Machine-learning estimates, not calculations

Within ML-estimated r²SCAN+rVV10, a cubic MgAu (110)/orthorhombic LaAsTe (001) stack (remark: this method failed a lab check: work of separation) is found to have an ideal work of separation of 1.04 J/m2.
a cubic Rb2SnCl6 (100)/orthorhombic Si2N2O (110) stack was studied in ML-estimated r²SCAN+rVV10, where its ideal work of separation equals 0.65 J/m2.
Within ML-estimated r²SCAN+rVV10, Pm-3m TmAu(111) on P-3m1 CaMg2Bi2(0001) (remark: this method failed a lab check: work of separation) is found to have an ideal work of separation of 1.81 J/m2.
a tetragonal TaAs (001)/cubic NiMnSb (110) stack was studied in ML-estimated r²SCAN+rVV10, where its ideal work of separation equals 3.3 J/m2.